Estimated by a model fitted to DFT

monoclinic HfO2 (P21/c), interstitial Cu next to interstitial Fe / ML-estimated HSE (remark: shallow levels aren't counted) / (4+/3+) defect level above the top of the valence band: 1.8 eV